Predictions of a model fitted to DFT

When Mg₃SrGe₂ in Pnma is calculated with ML-r²SCAN (remark: without LO-TO splitting), the top zone-centre optical mode is 288 cm-1.

When ZnMgLa in P6̄2m is calculated with ML-r²SCAN, the bare plasma frequency ωpl is 2.86 eV.

When the (113) surface of CuTi₂Si₃ in Amm2 is calculated with ML-RPBE, the E_ads(C) from RPBE is 1.94 eV.

When Pd₂CsSi₂ in I4/mmm is calculated with ML-r²SCAN, the bulk modulus B0 is 31.7 GPa.

When Tl₃Cs₂I₅Cl₂₀ in I4/mcm is calculated with ML-r²SCAN, the high-frequency dielectric constant is 3.97.

We ran ML-r2SCAN+rVV10 on W(AsO4)2 in P-3m1 and found that its formation energy per atom is -1.56 eV/atom.

When C₁₂H₁₆Tl₆NiO₂Mo₂ in P1̄ is calculated with ML-r2SCAN+rVV10, the hole effective mass is 3.4 m₀.

When a film of Y(0001) on B-terminated TaB₂(0001) is calculated with ML-r2SCAN+rVV10 (remark: this method failed a lab check), the ideal work of separation is 4.64 J m-2.

We ran ML-r²SCAN on BaRb₂Cl₄ in C2 and found that its estimated bandgap energy is 5.55 eV.

We ran an ML model of a dielectric-dependent hybrid + SOC on β-Al0.75In0.5Ga0.75O3/β-Al0.75Ga1.25O3 on β-Al0.25In0.25Ga1.5O3(010) (remark: this method failed a lab check) and found that its electron barrier from β-Al₀.₇₅In₀.₅Ga₀.₇₅O₃ into β-Al₀.₇₅Ga₁.₂₅O₃ is 0.74 eV.

We ran ML-r2SCAN+rVV10 with HSE06 band edges on monolayer h-BN on ZrC(100) (remark: this method failed a lab check) and found that its electron injection barrier is 2.40 eV.

We ran ML-HSE06 + SOC on InₓGa₁₋ₓAs (x = 0.5625)/InₓGa₁₋ₓP (x = 0.625) (substrate: InP(001)) (remark: this method failed a lab check) and found that its hole barrier from In₀.₅₆₂₅Ga₀.₄₃₇₅As into In₀.₆₂₅Ga₀.₃₇₅P is 0.30 eV.